Surrogate-model predictions

Crystal; Method; Separation work [J/m²]
YPt2(111)/K(110) interface; surrogate r2SCAN+rVV10; 1.42
In(110)/YGe3(010) interface; surrogate r2SCAN+rVV10; 1.59
InP(100)/Sr3Sn2O7(100) interface; surrogate r2SCAN+rVV10; 1.03
tetragonal MoO2(101)/PtGe2(010) interface; surrogate r2SCAN+rVV10; 1.6